# Surrogate-model predictions for possibly hypothetical materials (not simulated directly)

Formula & Symmetry & Theory & Direction-averaged linear expansion coefficient α$_L$(300 K) computed with the r2SCAN functional [10⁻⁶/K] \\
\hline
cubic Ac$_2$BaO$_4$ & Fd-3m & ML-r2SCAN, quasi-harmonic to first order & 6.2 \\